Surrogate-model predictions

Formula & Space group & Case & Functional & Remark & Result \\
\hline
cubic Y2O3 & Ia-3 & Ta on Y's site next to interstitial Y & ML-predicted HSE06 & shallow levels aren't counted & transition level above valence band (0/-1) 5.18 eV \\
quartz (SiO₂) & P3₂21, #154 & defect pair of C at the O position and an O antisite on the Si site & ML-HSE06 & shallow levels aren't counted & transition level above valence band (+1/0) 2.81 eV \\